Surrogate-model predictions

Within estimated r2SCAN+rVV10, the Au(001)/YB-terminated aluminium diboride-type YB₂(112̄1) interface (remark: this method has passed no lab check, and failed one on pairs that react) is found to have a work of separation of 2.71 J/m².
Within estimated r2SCAN+rVV10, the cubic K₂Se(110)/perovskite NdGaO₃(100) interface is found to have a work of separation of 0.98 J/m².
Within estimated r2SCAN+rVV10, the hexagonal LaGa₂(0001)/trigonal Sb₂Te(0001) interface is found to have a work of separation of 2 J/m².
Within estimated r2SCAN+rVV10, the cubic Ca(100)/tetragonal Hf₃Si₂(111) interface is found to have a work of separation of 1.98 J/m².
Within estimated r2SCAN+rVV10, the cubic ScAl₃(111)/trigonal Co₂AlSi₂(011̄1) interface is found to have a work of separation of 2.6 J/m².
Within estimated r2SCAN+rVV10, the cubic SrPd₂(110)/tetragonal CuGaSe₂(110) interface (remark: this method failed a lab check: work of separation) is found to have a work of separation of 1.69 J/m².
the orthorhombic ZrSi(001)/fluorite-type DyH₂(111) interface was studied in estimated r2SCAN+rVV10, where its work of separation equals 1.78 J/m².
the CsCl-type VTc(111)/monoclinic Ba₂Bi₂O₅(101̄) interface was studied in estimated r2SCAN+rVV10 (remark: this method failed a lab check: work of separation), where its work of separation equals 2.74 J/m².